Machine-learning estimates, not calculations

K2Te(111) on top of LuPO4(110) / surrogate r2SCAN+rVV10 / work of separation: 0.53 J m⁻²
Fm-3m LiF(100) on Pnma LaLuO3(100) / surrogate r2SCAN+rVV10 / work of separation: 0.67 J m⁻²
Al(001) on CaMoO4(112) (scheelite structure) / surrogate r2SCAN+rVV10 (remark: this method failed a lab check: a work of adhesion's change between two substrates) / work of separation: 0.67 J m⁻²
AgMg(110) deposited on Al-ended LiAlO2(101) / surrogate r2SCAN+rVV10 (remark: this method failed a lab check: a work of adhesion's change between two substrates) / work of separation: 1.58 J m⁻²
YCo5(10-10) on top of Ho(0001) / surrogate r2SCAN+rVV10 / work of separation: 4.07 J m⁻²
Fe2B(101) on top of KMgH3(110) / surrogate r2SCAN+rVV10 (remark: this method failed a lab check: work of separation) / work of separation: 1.53 J m⁻²
P42/n Zr3Si(110) on F-43m ZnS(110) / surrogate r2SCAN+rVV10 (remark: this method failed a lab check: work of separation) / work of separation: 2.47 J m⁻²
Cr3C(011) on top of NdRhO3(100) / surrogate r2SCAN+rVV10 (remark: this method failed a lab check: work of separation) / work of separation: 4.34 J m⁻²
I4/mmm ZrH2(101) on P63/mmc NiSb(10-11) / surrogate r2SCAN+rVV10 / work of separation: 2.21 J m⁻²
WC(10-10) on top of SrGa4(112) / surrogate r2SCAN+rVV10 / work of separation: 2.4 J m⁻²
PtGe2(010) on top of NbSe2(0001) / surrogate r2SCAN+rVV10 / work of separation: 0.87 J m⁻²
tetragonal BaTiO3(110) on top of ZnSnP2(101) / surrogate r2SCAN+rVV10 / work of separation: 0.85 J m⁻²